Within ML-r2SCAN+U shifted to the HSE06 gap, KN4O8 in C2/m is found to have an estimated onset above band gap of 0.069 eV. Sr8Cr7O28(SO4) in P1 was studied in ML-r2SCAN shifted to the HSE06 gap, where its estimated onset above band gap equals 0.047 eV. Within ML-r2SCAN shifted to the HSE06 gap, monoclinic lithium hexafluorozirconate in P21/c is found to have an estimated onset above band gap of 0.108 eV. Within ML-r2SCAN+rVV10 shifted to the HSE06 gap, RbYSnS4 in P21 is found to have an estimated onset above band gap of 0.160 eV. KSbBrF3 in P-1 was studied in ML-r2SCAN shifted to the HSE06 gap, where its estimated onset above band gap equals 0.126 eV. Within ML-r2SCAN+rVV10 shifted to the HSE06 gap, C8H11N3O4Zn in P-1 is found to have an estimated onset above band gap of 0.073 eV. Rb2CrBi3O12 in C2/m was studied in ML-r2SCAN shifted to the HSE06 gap, where its estimated onset above band gap equals 0.305 eV. Cu3GeO2(NbO4)2 in P21/m was studied in ML-r2SCAN shifted to the HSE06 gap, where its estimated onset above band gap equals 0.118 eV. Within ML-r2SCAN shifted to the HSE06 gap, Al4Zn2In4Sb2O17 in Ibam is found to have an estimated onset above band gap of 0.334 eV. Within ML-r2SCAN shifted to the HSE06 gap, KSrScSi2O7 in P21/c is found to have an estimated onset above band gap of 0.287 eV. silver(I) chromate in Cmcm was studied in ML-r2SCAN shifted to the HSE06 gap, where its estimated onset above band gap equals 0.178 eV. LiBiMgCl6 in P-31c was studied in ML-r2SCAN+rVV10 shifted to the HSE06 gap, where its estimated onset above band gap equals 0.085 eV. Ba3MnTi2O9 in P63mc was studied in ML-r2SCAN+U shifted to the HSE06 gap, where its estimated onset above band gap equals 0.140 eV. Within ML-r2SCAN shifted to the HSE06 gap, Gd3Lu5Ni17O28 in Cmc21 is found to have an estimated onset above band gap of 0.299 eV. Within ML-r2SCAN+rVV10 shifted to the HSE06 gap, C6H7IN2Pd in P-1 is found to have an estimated onset above band gap of 0.130 eV. Within ML-r2SCAN+rVV10 shifted to the HSE06 gap, PtBe2Te2Se2 in C2/m is found to have an estimated onset above band gap of 0.494 eV. Within ML-r2SCAN shifted to the HSE06 gap with spin–orbit coupling, Tl3Ce2ScS6 in C2/m is found to have an estimated onset above band gap of 0.086 eV. Within ML-r2SCAN shifted to the HSE06 gap, NaLi2LaAs2 in P21 is found to have an estimated onset above band gap of 0.369 eV. ZnPb4O8 in R-3m was studied in ML-r2SCAN+U shifted to the HSE06 gap, where its estimated onset above band gap equals 0.513 eV. Within ML-r2SCAN shifted to the HSE06 gap, Sr2BiTaO6 in C2/m is found to have an estimated onset above band gap of 0.234 eV. Within ML-r2SCAN shifted to the HSE06 gap, LiCuPdF6 in C2 is found to have an estimated onset above band gap of 0.066 eV. Sr2LaPaAs4 in P2/m was studied in ML-r2SCAN shifted to the HSE06 gap with spin–orbit coupling, where its estimated onset above band gap equals 0.221 eV. Within ML-r2SCAN+U shifted to the HSE06 gap, KRb2CrF6 in Fdd2 is found to have an estimated onset above band gap of 1.953 eV. Within ML-r2SCAN shifted to the HSE06 gap, Na9Li3AlGaS8 in P-3 is found to have an estimated onset above band gap of 0.146 eV.